Machine-learning estimates, not calculations

We ran ML-DFT-HSE06 on N on O's site next to Si on Cu's site in Cu2O (space group Pn-3m) and found that its binding energy Eb (EF = Ev + Eg/2, positive if bound) is 1.15 eV. When a defect pair of a Nb-for-Ti substitution and a K-for-Ti substitution in anatase titanium(IV) oxide (space group No. 141) is calculated with estimated DFT-HSE06, the binding energy Eb ((K_Ti–Nb_Ti) (q = -2) from K_Ti (q = -3) + Nb_Ti (q = +1), positive if bound) is 0.3 eV. When the complex formed by cadmium on the lanthanum site and an interstitial potassium atom (Cd_La–K_i) in hexagonal lanthanum sesquioxide is calculated with ML-DFT-HSE06, the binding energy Eb (neutral defects, positive if bound) is 5.08 eV. When the complex formed by carbon on the silicon site and fluorine on the germanium site (CSi–FGe) in zinc-blende GeSi (space group F-43m) (ordered arrangement of the alloy atoms) is calculated with ML-estimated DFT-HSE06, the binding energy Eb ((C_Si–F_Ge) (q = 0) from C_Si (q = 0) + F_Ge (q = 0), positive if bound) is 1.01 eV. When Sb on Zr's site next to a vacancy of Zr in monoclinic ZrO2 (space group P21/c) is calculated with surrogate DFT-HSE06, the binding energy Eb ((Sb_Zr–V_Zr) (q = +1) from Sb_Zr (q = +1) + V_Zr (q = 0), positive if bound) is 0.23 eV. When the complex formed by arsenic on the magnesium site and lithium on the magnesium site (AsMg–LiMg) in rock-salt magnesium monoxide is calculated with ML-DFT-HSE06, the binding energy Eb ((As_Mg–Li_Mg) (q = -2) from As_Mg (q = -1) + Li_Mg (q = -1), positive if bound) is -0.2 eV. We ran ML-DFT-HSE06 on the complex formed by arsenic on the oxygen site and antimony on the hafnium site (AsO–SbHf) in hafnium zirconate (space group Pc) (ordered arrangement of the alloy atoms) and found that its binding energy Eb ((As_O–Sb_Hf) (q = +8) from As_O (q = +7) + Sb_Hf (q = +1), positive if bound) is -1.1 eV. We ran ML-predicted DFT-HSE06 on the complex formed by substitutional copper and substitutional gallium (CuSi–GaSi) in diamond cubic elemental silicon and found that its binding energy Eb ((Cu_Si–Ga_Si) (q = 0) from Cu_Si (q = +1) + Ga_Si (q = -1), positive if bound) is 1.15 eV. When the complex formed by boron on the silicon site and lithium on the silicon site (BSi–LiSi) in β-trisilicon tetranitride is calculated with ML-estimated DFT-HSE06, the binding energy Eb ((B_Si–Li_Si) (q = -2) from B_Si (q = -1) + Li_Si (q = -1), positive if bound) is 0.09 eV. When the complex formed by the indium vacancy and an interstitial cobalt atom (V_In–Co_i) in indium gallium zinc oxide (space group P2/m) (ordered arrangement of the alloy atoms) is calculated with ML-DFT-HSE06, the binding energy Eb (neutral defects, positive if bound) is 6.56 eV. We ran surrogate DFT-HSE06 on the complex formed by rhenium on the calcium site and tungsten on the calcium site (ReCa–WCa) in fluorite calcium difluoride and found that its binding energy Eb ((Re_Ca–W_Ca) (q = +4) from Re_Ca (q = +2) + W_Ca (q = +2), positive if bound) is -1.07 eV. We ran ML-DFT-HSE06 on the complex formed by copper on the germanium site and phosphorus on the oxygen site (CuGe–PO) in alpha-quartz germanium(IV) oxide (space group P3121) and found that its binding energy Eb ((Cu_Ge–P_O) (q = 0) from Cu_Ge (q = -1) + P_O (q = +1), positive if bound) is 4.23 eV. When the complex formed by yttrium on the silicon site and zirconium on the silicon site (YSi–ZrSi) in low quartz (silicon(IV) oxide) is calculated with surrogate DFT-HSE06, the binding energy Eb ((Y_Si–Zr_Si) (q = -1) from Y_Si (q = -1) + Zr_Si (q = 0), positive if bound) is -0.08 eV. When Be on C's site next to interstitial Ni in C (space group Fd-3m) is calculated with ML-estimated DFT-HSE06, the binding energy Eb (neutral defects, positive if bound) is 4.96 eV. We ran surrogate DFT-HSE06 on the complex formed by rhenium on the carbon site and zinc on the carbon site (ReC–ZnC) in 3C-carborundum and found that its binding energy Eb (p-type limit, EF = Ev, positive if bound) is 0.27 eV. When As on O's site next to interstitial H in HfO2 (space group Pca21) is calculated with estimated DFT-HSE06, the binding energy Eb ((As_O–H_i) (q = -2) from As_O (q = -1) + H_i (q = -1), positive if bound) is 0.31 eV.